Output of a DFT surrogate for real and hypothetical materials.

We ran ML-DFT (r2SCAN) on a neutral Ga vacancy in Li4Zn2GaAl [P-4m2] (Ga-rich) and found that its formation energy is 1.7 eV.

When a neutral Zn vacancy in Ca8La4Y4ZnNi [P-1] (Zn-rich) is calculated with ML-DFT (r2SCAN), the formation energy is 1.2 eV.

We ran ML-DFT (r2SCAN) on a neutral N vacancy in InZr3N2 [P-6m2] (N-rich) and found that its formation energy is 3.9 eV.

We ran ML-DFT (r2SCAN) on a neutral Cu vacancy in SmZnCu2 [P63/mmc] (Cu-rich) and found that its formation energy is 0.8 eV.

When a neutral S vacancy in ZnFeS2 [P-4m2] (S-rich) is calculated with ML-r2SCAN+rVV10, the formation energy is 4.0 eV.

We ran ML-r2SCAN+rVV10 on a neutral O vacancy in AgMg2O(ScO3) [P1] (O-rich) and found that its formation energy is 4.3 eV.

We ran ML-DFT (r2SCAN) on a neutral Cu vacancy in Zr3Mn2CuInY2 [Imm2] (Cu-rich) and found that its formation energy is 1.4 eV.

When a neutral S vacancy in SrZnGa2S5 [Pca21] (S-rich) is calculated with ML-r2SCANh, the formation energy is 2.5 eV.

When a neutral Ca vacancy in CaZn3O4 [Pmn21] (Ca-rich) is calculated with ML-DFT (r2SCAN), the formation energy is 8.8 eV.

When a neutral N vacancy in Hf2NiN [P63/mmc] (N-rich) is calculated with ML-DFT (r2SCAN), the formation energy is 4.2 eV.

When a neutral Pu vacancy in Pu3Co [Cmcm] (Pu-rich) is calculated with ML-DFT (r2SCAN), the formation energy is 1.7 eV.

We ran ML-DFT (r2SCAN) on a neutral O vacancy in ScAlO3 [R3c] (O-rich) and found that its formation energy is 7.1 eV.

When a neutral O vacancy in LiGd4CuO8 [Cmmm] (O-rich) is calculated with ML-DFT (r2SCAN), the formation energy is 1.9 eV.

When a neutral O vacancy in BaNb7O9 [P4/mmm] (O-rich) is calculated with ML-DFT (r2SCAN), the formation energy is 5.6 eV.

We ran ML-DFT (r2SCAN) on a neutral Zn vacancy in LaZnSbO [P4/nmm] (Zn-rich) and found that its formation energy is 0.6 eV.

We ran ML-r2SCAN+U on a neutral O vacancy in Mg4VO5 [I4/m] (O-rich) and found that its formation energy is 6.9 eV.

We ran ML-r2SCAN+rVV10 on a neutral S vacancy in Sc10In3Te4S12 [P4/ncc] (S-rich) and found that its formation energy is 3.6 eV.

We ran ML-DFT (r2SCAN) on a neutral Si vacancy in Ca2Si [Pnma] (Si-rich) and found that its formation energy is 2.6 eV.

We ran ML-DFT (r2SCAN) on a neutral N vacancy in Ba2SrSbN [P4/mmm] (N-rich) and found that its formation energy is 1.8 eV.

We ran ML-HSE06+D3 on a neutral Te vacancy in TlBi2In3Te9 [P21/m] (Te-rich) and found that its formation energy is 1.1 eV.

When a neutral Se vacancy in AgCd2InSe4 [I-42m] (Se-rich) is calculated with ML-r2SCAN+rVV10, the formation energy is 2.5 eV.

We ran ML-DFT (r2SCAN) on a neutral Al vacancy in Ta3AlC2 [P63/mmc] (Al-rich) and found that its formation energy is 3.1 eV.

We ran ML-DFT (r2SCAN) on a neutral O vacancy in Sr6ZrO8 [Fm-3m] (O-rich) and found that its formation energy is 6.9 eV.

We ran ML-DFT (r2SCAN) on a neutral Hf vacancy in MgHfGa6 [P4/mmm] (Hf-rich) and found that its formation energy is 1.8 eV.